ML-HSE06 hybrid DFT predicts that Sr2Ca3Ti9Ge6O35 in P-1 has an elastic shear modulus of 64 GPa.
ML-r2SCAN, quasi-harmonic to first order gives BaTa2Zn6O12 in I-4m2 an average linear CTE at 300 K (r2SCAN) of 5.7 ppm/K.
ML-HSE06 hybrid DFT predicts that Na2PdH4 in P42/mnm has a high-frequency dielectric constant of 3.13.
ML-r2SCAN+rVV10 predicts that monolayer WSe2 on NiSi2(110) has an unrelaxed interfacial cleavage energy of 0.37 J m-2.
ML-r2SCAN meta-GGA predicts that SrCa2PdPt6B2 in R-3m has an elastic shear modulus of 65 GPa.
ML-r2SCAN+rVV10 predicts that a bilayer of CrTe2S7 (remark: this method failed a lab check) has a work of separation of 0.290 J m-2.
ML-r2SCAN+rVV10 predicts that a (110)-oriented Rh2SnAs surface in P21/c has an E_vac − E_F of 4.73 eV.
ML-r2SCAN meta-GGA predicts that Li2Ca2ZrTi5O15 in C2/c has an effective hole mass of 4.4 mₑ.
ML-r2SCAN with HSE06's shift predicts that amorphous In10Nb12Te78 (remark: a learned potential made the glass; this method failed a lab check) has a predicted optical band gap E_g from the Tauc plot of 0.76 eV.
ML-r2SCAN+rVV10 predicts that CaCu3As6O18Br2 in P-1 has a heat of formation of -1.35 eV per atom.
ML-HSE06 hybrid DFT predicts that amorphous Si70Sc18Ti12 oxynitride with 39% N (remark: a learned potential made the glass) has a predicted E_g including tail states of 3.28 eV.
ML-r2SCAN+rVV10 predicts that SrCd2Sb2 in P-3m1 (at 300 K) has a phonon thermal conductivity of the isotopically pure crystal of 2.48 W/m·K.
ML-r2SCAN and r2SCAN+rVV10 gives Ho2S3 in P21/m a static dielectric constant ε_0 of 15.3.
ML-r2SCAN meta-GGA predicts that a (100)-oriented LaY2Ni2 surface in C2/c has a surface energy per unit area of 0.95 J m-2.
ML-DD-RSH-CAM predicts that a S-on-Sn antisite defect in Mn2SnS4 in Cmmm (remark: further charges may be stable) has a donor level (+1/0) above E_v of 0.61 eV.
ML-r2SCAN with HSE06 band edges gives substitutional N on the O site in La2O2(O2) in C2/m (remark: further charges may be stable) a donor level (+1/0) above E_v of 2.02 eV.